Machine-learning estimates, not calculations

silicon, complex of a single Li interstitial and a single P atom replacing Si at nearest-neighbour separation by estimated HSE06 (remark: shallow levels aren't counted) => +2/0 thermodynamic level below the CBM 0.27 eV
HfO2 (space group Pca21), complex of Ti on the Hf sublattice and one Cu atom in place of a host Hf atom at nearest-neighbour separation by estimated HSE06 => binding energy (positive if they attract) (Cu_Hf(-1) + Ti_Hf(0) → Cu_Hf–Ti_Hf(-1)) 0.44 eV
BN (space group F-43m), mobile interstitial Se carrying total charge +1, zinc-blende by estimated r2SCAN => migration enthalpy 2.15 eV
rutile TiO2, single P atom replacing O immediately neighbouring Lu on the Ti sublattice by surrogate HSE06 => energy lowering upon pairing, Lu_Ti(-1) + P_O(+5) → Lu_Ti–P_O(+4) 0.44 eV
GaAs, vacancy-assisted Re on Ga sites (with V_Ga) [+1], zinc-blende by estimated r2SCAN => kinetic barrier to long-range diffusion 2.37 eV
GaN (space group P63mc), P interstitial [+1], wurtzite by ML-HSE06 => hopping barrier for long-range diffusion 1.39 eV
4H-SiC, complex of a single Mn atom replacing Si and Mg substituting for C at nearest-neighbour separation by ML-predicted HSE06 (remark: shallow levels aren't counted) => +1/0 charge-state transition energy above the VBM 1.13 eV
rhombohedral LaAlO3, Ba at a La site next to a C atom at an interstitial site by estimated HSE06 (remark: shallow levels aren't counted) => 0/-1 level below the conduction band minimum 2.16 eV
cubic Sc2O3 (space group Ia-3), nearest-neighbor pair of a chromium interstitial and indium replacing a scandium atom by estimated HSE06 (remark: shallow levels aren't counted) => energy of the +1/0 transition above the valence band top 4.15 eV
monoclinic ZrO2, interstitial N atoms, q = +5 by ML-predicted r2SCAN => migration enthalpy 1.56 eV
cuprite (Cu2O), V_O defect as a nearest neighbour of a single F interstitial by ML-predicted HSE06 => binding energy (positive if they attract) (between neutral defects) 0.94 eV
bixbyite In2O3, C on O's site next to interstitial Mn by ML-estimated HSE06 => binding energy (attraction positive) for C_O(+2) + Mn_i(0) + e⁻ → C_O–Mn_i(+1) 1.21 eV
quartz-type GeO2, Mo(i) with charge +3 by ML-r2SCAN => long-range migration barrier 0.96 eV
ZnO, -2 state of diffusing S interstitials, wurtzite by ML-estimated r2SCAN => rate-limiting migration barrier 1.12 eV
α-quartz SiO2, Na_i interstitial beside Li on the Si site by ML-HSE06 => binding energy (positive if they attract) (Li_Si(0) + Na_i(+1) → Li_Si–Na_i(+1)) 1.27 eV
molybdenite (molybdenum(IV) sulfide) (space group P63/mmc), Mo-site B paired with a vanadium interstitial defect by ML-estimated HSE06 (remark: shallow levels aren't counted) => (0/−1) charge transition level above the VBM 0.8 eV
Si3N4 (space group P63/m), Fe migration by the interstitial mechanism, β-phase, charge +2 by surrogate HSE06 => migration barrier 0.3 eV
GaSb (space group F-43m), migration of interstitial Be, zinc-blende, charge +2 by ML-predicted HSE06 => rate-limiting migration barrier 0.59 eV
HfZrO4 (space group Pc), F on O's site next to interstitial F, an ordered alloy by estimated HSE06 => binding energy (positive if they attract) (F_O(+1) + F_i(-1) → F_O–F_i(0)) 0.58 eV
Si2N2O, 0 state of S_N with a neighbouring V_N, orthorhombic by estimated HSE06 => hopping barrier for long-range diffusion 4.94 eV
wurtzite AlN, B on Al's site next to W on Al's site by ML-HSE06 => stabilization energy of the pair in B_Al(0) + W_Al(+2) → B_Al–W_Al(+2) 0.34 eV
zircon, ZrSiO4, Ba replacing a Si atom paired with a Ca_Zr substitution by ML-estimated HSE06 (remark: shallow levels aren't counted) => transition level above valence band (0/-1) 1.25 eV
zinc-blende AlAs, complex of the K-on-Al substitution and Cu at a site normally held by Al at nearest-neighbour separation by ML-HSE06 => binding energy with the Fermi level at the valence band's top 0.62 eV
ZB InP, complex of O on the P site and substitutional Ti on the In sublattice by surrogate HSE06 (remark: shallow levels aren't counted) => (+1/0) level measured from the valence band maximum 0.95 eV